Estimated by a model fitted to DFT

Task: estimate the ML-HSE06 result for Li on Ga's site next to interstitial Ga in β-Ga2O3 (C2/m).
Answer: pair binding energy (positive means attraction) for EF at the CBM 2.92 eV

Q: What does ML-predicted HSE06 give for Ag on Si's site next to interstitial Cl in diamond cubic Si (Fd-3m) (remark: shallow levels aren't counted)?
A: The (+/0) CTL above the VBM is 0.38 eV.

Q: What does ML-estimated HSE06 give for a lithium interstitial defect adjacent to a selenium-on-sulfur substitution in zinc blende ZnS (F-43m, No. 216)?
A: The pair binding energy (positive means attraction) for Se_S^{0} + Li_i^{+} → (Se_S–Li_i)^{+} is 0.1 eV.

Task: estimate the ML-predicted r2SCAN result for Ca_i diffusion in rutile germanium dioxide (q = +2).
Answer: migration barrier 0.44 eV

Task: estimate the ML-r2SCAN result for N_i diffusion in corundum alumina (q = -1).
Answer: migration barrier 1.75 eV

Task: estimate the estimated HSE06 result for a copper interstitial defect adjacent to a niobium-on-hafnium substitution in monoclinic hafnium oxide.
Answer: pair binding energy (positive means attraction) for EF at midgap 0 eV

Task: estimate the ML-predicted r2SCAN result for interstitial vanadium diffusion in ordered crystalline IGZO (q = +2).
Answer: migration barrier 1.09 eV

Q: What does estimated HSE06 give for a copper interstitial defect adjacent to an aluminum-on-indium substitution in bixbyite indium oxide?
A: The pair binding energy (positive means attraction) for EF at midgap is 0.52 eV.

Task: estimate the ML-predicted HSE06 result for P on N's site next to interstitial Cl in wurtzite AlN (P63mc) (remark: shallow levels aren't counted).
Answer: (3+/2+) CTL above the VBM 0.4 eV

Task: estimate the ML-HSE06 result for a selenium-on-silicon substitution adjacent to a sulfur-on-carbon substitution in 4H-silicon carbide (P63mc, No. 186) (remark: shallow levels aren't counted).
Answer: (4+/2+) CTL above the VBM 0.37 eV

Task: estimate the estimated r2SCAN result for S migration by the vacancy mechanism in CdTe (F-43m) (zinc-blende, on Te's site, paired with a vacancy of Te, charge +2).
Answer: migration barrier 1.13 eV

Task: estimate the ML-HSE06 result for a potassium interstitial defect adjacent to a tin-on-silicon substitution in low quartz (silica).
Answer: pair binding energy (positive means attraction) for Sn_Si^{0} + K_i^{+} → (Sn_Si–K_i)^{+} 0.22 eV

Q: What does ML-estimated HSE06 give for a zinc-on-aluminum substitution adjacent to a copper-on-aluminum substitution in rhombohedral lanthanum aluminate?
A: The pair binding energy (positive means attraction) for Cu_Al^{-} + Zn_Al^{-} → (Cu_Al–Zn_Al)^{2-} is -0.03 eV.

Q: What does ML-HSE06 give for As on O's site next to interstitial O in HfZrO4 (Pc) (an ordered alloy) (remark: shallow levels aren't counted)?
A: The (-/3-) CTL above the VBM is 3.18 eV.

Task: estimate the ML-HSE06 result for a tin-on-zinc substitution adjacent to a sulfur-on-selenium substitution in zinc selenide (remark: shallow levels aren't counted).
Answer: (2+/0) CTL below the CBM 0.94 eV

Task: estimate the estimated r2SCAN result for diffusion of the Ca_Zr-V_Zr complex in tetragonal zirconia (q = -6).
Answer: migration barrier 2.89 eV

Task: estimate the ML-estimated HSE06 result for Zr on B's site next to interstitial H in BN (F-43m).
Answer: pair binding energy (positive means attraction) for Zr_B^{+} + H_i^{+} → (Zr_B–H_i)^{2+} 0.23 eV

Q: What does estimated HSE06 give for B on Zn's site next to a vacancy of O in wurtzite ZnO (P63mc) (remark: shallow levels aren't counted)?
A: The (3+/+) CTL above the VBM is 1.71 eV.

Task: estimate the estimated HSE06 result for a selenium-on-arsenic substitution adjacent to a niobium-on-boron substitution in zinc blende boron arsenide.
Answer: pair binding energy (positive means attraction) for neutral pair from neutral constituents 0.82 eV

Q: What does estimated HSE06 give for Si on C's site next to interstitial Li in C (Fd-3m) (remark: shallow levels aren't counted)?
A: The (+/0) CTL above the VBM is 4.32 eV.

Q: What does ML-HSE06 give for a nitrogen interstitial adjacent to a lithium interstitial defect in gallium nitride?
A: The pair binding energy (positive means attraction) for Li_i^{+} + N_i^{0} → (Li_i–N_i)^{+} is 0.52 eV.

Q: What does ML-HSE06 give for a magnesium-on-indium substitution adjacent to a gallium-on-indium substitution in indium phosphide?
A: The pair binding energy (positive means attraction) for EF at the CBM is -0.01 eV.

Q: What does ML-HSE06 give for a chlorine interstitial defect adjacent to a beryllium-on-titanium substitution in rutile titanium dioxide?
A: The pair binding energy (positive means attraction) for Be_Ti^{0} + Cl_i^{+} → (Be_Ti–Cl_i)^{+} is 1.12 eV.

Q: What does ML-r2SCAN give for Re_i diffusion in bulk 2H-molybdenum disulfide (q = +1)?
A: The migration barrier is 1.32 eV.

Task: estimate the surrogate HSE06 result for a nitrogen-on-oxygen substitution adjacent to a gallium-on-copper substitution in cuprite (cuprous oxide) (remark: shallow levels aren't counted).
Answer: (+/0) CTL above the VBM 1.41 eV

Task: estimate the estimated HSE06 result for a tin-on-germanium substitution adjacent to a cobalt-on-germanium substitution in zinc blende Si0.5Ge0.5 (F-43m, No. 216) (atomically ordered alloy).
Answer: pair binding energy (positive means attraction) for Co_Ge^{+} + Sn_Ge^{0} → (Co_Ge–Sn_Ge)^{+} 0.1 eV

Task: estimate the surrogate HSE06 result for an antimony-on-zinc substitution adjacent to a manganese-on-zinc substitution in zinc telluride.
Answer: pair binding energy (positive means attraction) for Mn_Zn^{0} + Sb_Zn^{+} → (Mn_Zn–Sb_Zn)^{+} 0.18 eV

Task: estimate the estimated HSE06 result for a fluorine interstitial defect adjacent to a carbon-on-arsenic substitution in gallium arsenide (remark: shallow levels aren't counted).
Answer: (0/2-) CTL above the VBM 0.76 eV

Q: What does ML-HSE06 give for a nitrogen-on-oxygen substitution adjacent to a chlorine-on-oxygen substitution in alpha-tin monoxide (P4/nmm, No. 129)?
A: The pair binding energy (positive means attraction) for neutral pair from neutral constituents is 0.96 eV.

Task: estimate the ML-predicted HSE06 result for a selenium-on-oxygen substitution adjacent to a magnesium-on-titanium substitution in tetragonal strontium titanate (remark: shallow levels aren't counted).
Answer: (4+/2+) CTL above the VBM 0.96 eV

Q: What does surrogate r2SCAN give for Si migration by the interstitial mechanism in GaSb (F-43m) (zinc-blende, charge 0)?
A: The migration barrier is 0.57 eV.

Task: estimate the ML-HSE06 result for a manganese-on-hafnium substitution adjacent to a magnesium-on-hafnium substitution in tetragonal hafnium silicate (I41/amd, No. 141) (remark: shallow levels aren't counted).
Answer: (3-/4-) CTL below the CBM 2.58 eV